# Output of a DFT surrogate (not first-principles results)

Q: What does ML-r2SCAN+U and HSE06 give for Sr3LaMgBrO8 (Amm2)?
A: The max. e31,f (clamped film) is 0.51 C/m2.

Q: What does ML-r2SCAN+U give for Ag2FeGaO4 (P-3m1)?
A: The ω_max is 679 1/cm.

Q: What does ML-r2SCAN+rVV10 give for amorphous Sn75Zn15Ge10 oxide (remark: a learned potential made the glass)?
A: The mean cation coordination number is 5.57.

Task: estimate the ML-r2SCAN+rVV10 shifted to the HSE06 gap result for N12H24MgO2 (P-1).
Answer: absorption threshold for vertical transitions at α = 1 μm⁻¹ 5.20 eV

Task: estimate the ML-r²SCAN result for Ti2Ni2Ga (P4/mbm).
Answer: atomic volume 13.6 Å^3/atom

Task: estimate the ML-r²SCAN result for AuZn11In (C2/m).
Answer: T_vis of a 10 nm film 11.9 %

Task: estimate the ML-r2SCAN and r2SCAN+rVV10 result for Al2C4Se3O3 (P-1).
Answer: index of refraction 1.92

Task: estimate the ML-r2SCAN+rVV10 with HSE06 band edges result for SnS2(0001) [P-3m1] on a GdAlO3(001) [Pnma] substrate (remark: 4f levels left out).
Answer: conduction band offset of SnS2 with respect to GdAlO3 -4.29 eV